Rough figures, taken from calculations and perturbed at random

compound & symmetry & case & method & remark & result \\
\hline
alpha-Al$_{2}$O$_{3}$ & - & $\mathrm{Cu_{i}}$-$\mathrm{C_{O}}$ pair & approximate HSE06 & a level of C_O–Cu_i may be missing & acceptor level (0/-) above E$_{v}$ 4.83 eV \\
monoclinic ordered Hf$_{0.5}$Zr$_{0.5}$O$_{2}$ & Pc & $\mathrm{Ti_{Hf}}$-$\mathrm{Al_{Zr}}$ pair, ordered alloy phase & approximate HSE06 & the host may rearrange around Al_Zr–Ti_Hf(+2); the host may rearrange around Al_Zr(+1) & binding energy for ($\mathrm{Al_{Zr}}$-$\mathrm{Ti_{Hf}}$)$^{2+}$ from $\mathrm{Al_{Zr}}^{+}$ + $\mathrm{Ti_{Hf}}^{+}$ (energy cost of separating the pair) 0.56 eV \\
zinc-blende InP & F-43m & Be on In's site next to N on P's site & approximate HSE06 & - & binding energy for p-type limit, E$_{F}$ = E$_{v}$ (energy cost of separating the pair) -0.11 eV \\
monoclinic HfO$_{2}$ & - & $\mathrm{Nb_{Hf}}$-$\mathrm{N_{O}}$ pair & approximate HSE06 & - & binding energy for ($\mathrm{N_{O}}$-$\mathrm{Nb_{Hf}}$)$^{2-}$ from $\mathrm{N_{O}}^{-}$ + $\mathrm{Nb_{Hf}}^{-}$ (energy cost of separating the pair) -0.02 eV \\
monoclinic ZnGaInO$_{4}$ & P2/m & $\mathrm{Sn_{Ga}}$-$\mathrm{Al_{Ga}}$ pair, ordered alloy phase & approximate HSE06 & - & binding energy for ($\mathrm{Al_{Ga}}$-$\mathrm{Sn_{Ga}}$)$^{+}$ from $\mathrm{Al_{Ga}}^{0}$ + $\mathrm{Sn_{Ga}}^{+}$ (energy cost of separating the pair) 0.01 eV \\
rutile GeO$_{2}$ & P4$_{2}$/mnm & $\mathrm{N_{O}}$-$\mathrm{N_{O}}$ pair & approximate HSE06 & - & binding energy for ($\mathrm{N_{O}}$-$\mathrm{N_{O}}$)$^{2-}$ from $\mathrm{N_{O}}^{-}$ + $\mathrm{N_{O}}^{-}$ (energy cost of separating the pair) -0.22 eV \\
4H-SiC & - & $\mathrm{N_{C}}$-$\mathrm{Be_{Si}}$ pair & approximate HSE06 & - & binding energy for neutral defects (energy cost of separating the pair) 4 eV \\
MgO & Fm-3m & Al on Mg's site next to N on O's site & approximate HSE06 & - & binding energy for ($\mathrm{Al_{Mg}}$-$\mathrm{N_{O}}$)$^{0}$ from $\mathrm{Al_{Mg}}^{+}$ + $\mathrm{N_{O}}^{-}$ (energy cost of separating the pair) 0.74 eV \\